SrBa₂TeO₆ (space group Fm3̄m, cubic), Ba-site K (K_{Ba}) by ML-r²SCAN with HSE06 band edges (remark: further charges may be stable) → (0/−) CTL above the VBM 0.9 eV
ZnCu₂SiTeS₃ (space group Cm, monoclinic), S vacancy (V_{S}) by ML-DD-RSH-CAM (remark: further charges may be stable) → (0/−) CTL above the VBM 1.5 eV
TcBa₂LiO₆ (space group Fm3̄m, cubic), Tc-site Pt (Pt_{Tc}) by ML-r²SCAN with HSE06 band edges (remark: further charges may be stable) → (0/−) CTL above the VBM 1.2 eV
Ba₂Si₃O₈ (space group P2₁/c, monoclinic), Si-site S (S_{Si}) by ML-DFT-HSE06 (remark: further charges may be stable) → (0/−) CTL above the VBM 3.9 eV
In₂Bi₄S₉ (space group P3̄c1, trigonal), Bi-site Ag (Ag_{Bi}) by ML-r²SCAN+rVV10 with HSE06 band edges (remark: further charges may be stable) → (0/−) CTL above the VBM 0.1 eV
YGdO2Se (space group Cmc21), H on Gd's site by ML-r²SCAN with HSE06 band edges (remark: further charges may be stable) → (0/−) CTL above the VBM 0.9 eV
La2O2(SeO3) (space group Aem2), La vacancy by ML-DFT-HSE06 (remark: further charges may be stable) → (0/−) CTL above the VBM 1.4 eV
SiSe₂ (space group P2/c, monoclinic), Se vacancy (V_{Se}) by ML-DD-RSH-CAM (remark: further charges may be stable) → (0/−) CTL above the VBM 3.2 eV
BaSr2AlO4F (space group I4/mcm), N on O's site by ML-DFT-HSE06 (remark: further charges may be stable) → (0/−) CTL above the VBM 2.7 eV
Tb₂BaS₄ (space group Pnma, orthorhombic), Ba-site K (K_{Ba}) by ML-r²SCAN+rVV10 with HSE06 band edges (remark: further charges may be stable; 4f levels left out) → (0/−) CTL above the VBM 0.2 eV
ZnScPTe (space group R3m), Cr on Sc's site by ML-r²SCAN+rVV10 with HSE06 band edges (remark: further charges may be stable) → (0/−) CTL above the VBM 0.4 eV
MgCN₂ (space group R3̄m, rhombohedral), Mg-site Cu (Cu_{Mg}) by ML-r²SCAN with HSE06 band edges (remark: further charges may be stable) → (0/−) CTL above the VBM 2.4 eV
ZnSrPF (space group P4/nmm, tetragonal), Zn-site Fe (Fe_{Zn}) by ML-DFT-HSE06 (remark: further charges may be stable) → (0/−) CTL above the VBM 1.4 eV
Mo5S16 (space group P1), Cu on Mo's site by ML-DFT-HSE06 (remark: further charges may be stable) → (0/−) CTL above the VBM 0.7 eV
RbI₃ (space group Pnma, orthorhombic), I-site O (O_{I}) by ML-r²SCAN+rVV10 with HSE06 band edges (remark: further charges may be stable) → (0/−) CTL above the VBM 1.1 eV
BeCd₃Se₄ (space group P4̄3m, cubic), Se-site C (C_{Se}) by ML-r²SCAN+rVV10 with HSE06 band edges (remark: further charges may be stable) → (0/−) CTL above the VBM 0.8 eV
TaLuO₄ (space group C2/c, monoclinic), Lu-site Zr (Zr_{Lu}) by ML-DFT-HSE06 (remark: further charges may be stable) → (0/−) CTL above the VBM 5.5 eV
GdSbSiO₆ (space group P312, trigonal), Si-site Co (Co_{Si}) by ML-DFT-HSE06 (remark: further charges may be stable) → (0/−) CTL above the VBM 1.7 eV
SnCdCu₂Se₂S₂ (space group Fmm2, orthorhombic), Se-site N (N_{Se}) by ML-r²SCAN with HSE06 band edges (remark: further charges may be stable) → (0/−) CTL above the VBM 0.1 eV
BiMgBa₂Sb (space group Cmc2₁, orthorhombic), Mg-site Cr (Cr_{Mg}) by ML-r²SCAN+rVV10 with HSE06 band edges (remark: further charges may be stable) → (0/−) CTL above the VBM 0.6 eV
WZn₂O₄ (space group C2/c, monoclinic), W-site Nb (Nb_{W}) by ML-r²SCAN with HSE06 band edges (remark: further charges may be stable) → (0/−) CTL above the VBM 0.1 eV
GaSr₂GeN (space group P2₁/m, monoclinic), N-site C (C_{N}) by ML-DFT-HSE06 (remark: further charges may be stable) → (0/−) CTL above the VBM 0.2 eV
ScSb3Te6 (space group R-3m), Co on Sc's site by ML-DFT-HSE06 (remark: further charges may be stable) → (0/−) CTL above the VBM 0.1 eV
ZnCd₂Te₃ (space group Cc, monoclinic), Zn-site Co (Co_{Zn}) by ML-r²SCAN+rVV10 with HSE06 band edges (remark: further charges may be stable) → (0/−) CTL above the VBM 1.5 eV
AgSO₃F (space group P2₁, monoclinic), O-site Cu (Cu_{O}) by ML-DFT-HSE06 (remark: further charges may be stable) → (0/−) CTL above the VBM 2.7 eV
ScAlN2 (space group Pmc21), Mg on Al's site by ML-DFT-HSE06 (remark: further charges may be stable) → (0/−) CTL above the VBM 0.5 eV
titanite-type AlCaSiO₄F, Al-site Pt (Pt_{Al}) by ML-r²SCAN with HSE06 band edges (remark: further charges may be stable) → (0/−) CTL above the VBM 4.3 eV
ZnCs₃H₅ (space group I4/mcm, tetragonal), Zn-site Ni (Ni_{Zn}) by ML-DFT-HSE06 (remark: further charges may be stable) → (0/−) CTL above the VBM 2.7 eV
ordered Hg₀.₅Zn₀.₅Te₀.₅S₀.₅ (space group R3m, rhombohedral), S vacancy (V_{S}) by ML-DFT-HSE06 (remark: further charges may be stable) → (0/−) CTL above the VBM 0.6 eV
B₁₀O₉N₄ (space group P6̄, hexagonal), O-site C (C_{O}) by ML-r²SCAN with HSE06 band edges (remark: further charges may be stable) → (0/−) CTL above the VBM 3.0 eV
CuY₃O₆ (space group P1̄, triclinic), O-site N (N_{O}) by ML-r²SCAN with HSE06 band edges (remark: further charges may be stable) → (0/−) CTL above the VBM 2.0 eV
Sr₆CaHfB₆O₁₈ (space group R3̄, rhombohedral), B-site Be (Be_{B}) by ML-r²SCAN with HSE06 band edges (remark: further charges may be stable) → (0/−) CTL above the VBM 1.5 eV